Machine-learning estimates, not calculations

## monoclinic HfO₂, B(Hf)-Si(Hf) complex
ML-estimated HSE06 results
remark: shallow levels aren't counted
(-3/-4) defect level above the top of the valence band: 5.56 eV